Surrogate-model predictions

Pnma TlF3(010) on Fm-3m KBr(100) by surrogate r2SCAN+rVV10 -> work of interfacial separation 0.47 J m⁻²
P63/mmc VP(10-10) on P4/mbm RbAlF4(100) by surrogate r2SCAN+rVV10 (remark: this method failed a lab check: work of separation) -> work of interfacial separation 0.24 J m⁻²
hexagonal Nd (0001)/hexagonal YCu$_5$ (11-21) stack by surrogate r2SCAN+rVV10 -> work of interfacial separation 2.44 J m⁻²
BAs(111)A/K₂PtCl₆(111) stack by surrogate r2SCAN+rVV10 -> work of interfacial separation 1.14 J m⁻²
cubic YH$_2$ (110)/hexagonal LaGa$_2$ (10-11) stack by surrogate r2SCAN+rVV10 -> work of interfacial separation 1.44 J m⁻²
cubic La (111)/hexagonal CaAgAs (10-10) stack by surrogate r2SCAN+rVV10 (remark: this method failed a lab check: work of separation) -> work of interfacial separation 2.17 J m⁻²
Fm-3m YH2(111) on I41/a CaZnF4(112) by surrogate r2SCAN+rVV10 (remark: this method failed a lab check: work of separation) -> work of interfacial separation 1.51 J m⁻²
I4/mmm TiAl3(112) on Pm-3m K3OI(110) by surrogate r2SCAN+rVV10 (remark: this method failed a lab check: work of separation) -> work of interfacial separation 0.34 J m⁻²
cubic NbIr$_3$ (110)/hexagonal AuSn (10-11) stack by surrogate r2SCAN+rVV10 -> work of interfacial separation 3.51 J m⁻²
Fm-3m Rh(111) on Fd-3m HfW2(110) by surrogate r2SCAN+rVV10 -> work of interfacial separation 5.78 J m⁻²
cubic Li (100)/cubic FeSi (100) stack by surrogate r2SCAN+rVV10 (remark: this method failed a lab check: work of separation) -> work of interfacial separation 2.26 J m⁻²
tetragonal IrO$_2$ (110)/cubic YbIn (111) stack by surrogate r2SCAN+rVV10 -> work of interfacial separation 3.34 J m⁻²
cubic NiAl (110)/rhombohedral NaInSe$_2$ (11-20) stack by surrogate r2SCAN+rVV10 (remark: this method failed a lab check: work of separation) -> work of interfacial separation 1.42 J m⁻²
tetragonal YSi$_2$ (001)/monoclinic HfO$_2$ (111) stack by surrogate r2SCAN+rVV10 (remark: this method failed a lab check: work of separation) -> work of interfacial separation 0.94 J m⁻²
hexagonal Hf$_5$Si$_3$ (10-11)/rhombohedral RbTbS$_2$ (10-14) stack by surrogate r2SCAN+rVV10 (remark: this method failed a lab check: work of separation) -> work of interfacial separation 1.5 J m⁻²
I4/mmm WSi2(110) on F-43m InSb(111)A by surrogate r2SCAN+rVV10 (remark: this method failed a lab check: work of separation) -> work of interfacial separation 1.67 J m⁻²
RuAl (110) on Mo$_2$B (101) by surrogate r2SCAN+rVV10 (remark: this method has passed no lab check, and failed one on pairs that react) -> work of separation (WoS) 4.62 J m⁻²
cubic ScSb (100)/orthorhombic NiB (010) stack by surrogate r2SCAN+rVV10 -> work of interfacial separation 1.91 J m⁻²
orthorhombic CrB (010)/tetragonal Cu$_2$CdSiTe$_4$ (001) stack by surrogate r2SCAN+rVV10 (remark: this method failed a lab check: work of separation) -> work of interfacial separation 2.24 J m⁻²
P63/mmc Hf(10-11) on I-42d ZnSnSb2(100) by surrogate r2SCAN+rVV10 (remark: this method failed a lab check: work of separation) -> work of interfacial separation 2.28 J m⁻²
Pnma CoB(110) on Fm-3m NbC(100) by surrogate r2SCAN+rVV10 -> work of interfacial separation 2.93 J m⁻²
rhombohedral RbTbSe$_2$ (10-14)/rhombohedral KErS$_2$ (0001) stack by surrogate r2SCAN+rVV10 -> work of interfacial separation 0.33 J m⁻²
hexagonal Ru (10-10)/tetragonal Pa (101) stack by surrogate r2SCAN+rVV10 -> work of interfacial separation 5.91 J m⁻²
orthorhombic Sr$_2$Ta$_2$O$_7$ (010)/cubic Ge (110) stack by surrogate r2SCAN+rVV10 -> work of interfacial separation 0.68 J m⁻²